Calculated results with some random noise added

N occupying one O site and the Mg_Hf substitutional defect side by side in HfO2 (space group Pca21) was studied in approximate HSE06 (remark: the host may rearrange around Mg_Hf–N_O(+5); Mg_Hf–N_O(+5) may not be converged; the host may rearrange around Mg_Hf(+1); the host may rearrange around N_O(+7); N_O(+7) may not be converged), where its equilibrium binding energy at the host's own trapped hole's level equals 1.99 eV. A nearest-neighbor pair of a nitrogen atom at an interstitial site and a nitrogen interstitial in wurtzite GaN (space group P63mc) was studied in approximate HSE06, where its charge-conserving binding energy for N_i(+1) + N_i(+1) → N_i–N_i(+2) equals 1.82 eV. C on the Al sublattice in the first coordination shell of substitutional Y on the Al site in α-Al2O3 was studied in approximate HSE06 (remark: C_Al–Y_Al(-5) can rearrange into a lower defect; C_Al–Y_Al(-5) has rearranged away from the named sites; the host may rearrange around C_Al–Y_Al(-5); C_Al–Y_Al(-5) may not be converged; the host may rearrange around C_Al(-3)), where its charge-conserving binding energy for C_Al(-3) + Y_Al(0) + 2 e⁻ → C_Al–Y_Al(-5) equals 3.84 eV. The V_In-H_i pair in c-In2O3 was studied in approximate HSE06, where its complex binding energy for total charge -2 equals 2.23 eV. The B_Si-B_Si complex in silicon was studied in approximate HSE06, where its charge-conserving binding energy for B_Si(-1) + B_Si(-1) → B_Si–B_Si(-2) equals -1.38 eV. Within approximate HSE06, Zn occupying one Ga site adjacent to Ti at a site normally held by Ga in monoclinic Ga2O3 is found to have a binding energy of the complex formed via Ti_Ga(+1) + Zn_Ga(-1) → Ti_Ga–Zn_Ga(0) of 0.6 eV. N on O's site next to Sc on Hf's site in HfZrO4 (space group Pc) (an ordered alloy) was studied in approximate HSE06, where its binding energy (positive if they attract) (N_O(+2) + Sc_Hf(-1) → N_O–Sc_Hf(+1)) equals 0.72 eV. Within approximate HSE06, Al at a site normally held by Si directly beside the B_Si substitutional defect in 4H-SiC is found to have a fixed-charge binding energy for Al_Si(-1) + B_Si(0) → Al_Si–B_Si(-1) of 0.81 eV. One O atom in an interstitial position in the first coordination shell of Ge substituting for Zr in monoclinic ZrO2 (space group P21/c) was studied in approximate HSE06, where its pair binding energy at total charge 0 equals 0.81 eV.